Provenance: each value below was estimated by a machine-learned model emulating the named method, and none was calculated or measured. Some random noise has been added.

Evaluating the defect-pair binding energy for Ni at an interstitial site and a vacant W site side by side in WSe2 (P63/mmc) (remark: all defects neutral) with ML-estimated HSE06 gives 2.7 eV.
Density functional theory with ML-estimated HSE06 puts the defect-pair binding energy (all species neutral, positive for attraction) for a single vanadium atom replacing In in the first coordination shell of a single O vacancy in In2O3 (Ia-3) at -0.1 eV.
For HfO2 (P21/c) with a single Br atom replacing O sitting right next to substitutional In on the Hf site, the ML-estimated HSE06 complex binding energy (sum of the two neutral formation energies minus that of the neutral pair) is 5.3 eV.
Using ML-estimated HSE06, we find that the neutral-pair binding energy (positive when the pair is more stable than its separate neutral parts) for an interstitial H atom and a single Al interstitial side by side in tetragonal SrTiO3 is about 0.4 eV.
